1. In4S4Se4Ti (R3m), sulfur self-interstitial (S_i), at the defect's most favorable μ limit: ML-r2SCAN with HSE06 band edges (remark: further charges may be stable) energy of defect formation with the Fermi level at the gap centre 0.95 eV
2. GaY3N4 (P-43m), Ga vacancy, in the growth that favours it most: ML-r2SCAN with HSE06 band edges (remark: further charges may be stable) energy of defect formation with the Fermi level at the gap centre 5.05 eV
3. GeTe (R3m), Ga on Ge's site, in the growth that favours it most: ML-r2SCAN+rVV10 with HSE06 band edges (remark: further charges may be stable) energy of defect formation with the Fermi level at the gap centre 0.41 eV
4. AgAlMg2Te4 (I-42m), oxygen interstitial defect (O_i): an ML model of the study of a defect (r2SCAN+rVV10, against HSE06's band edges) (remark: further charges may be stable) defect formation energy at mid-gap under the most favorable growth conditions 2.60 eV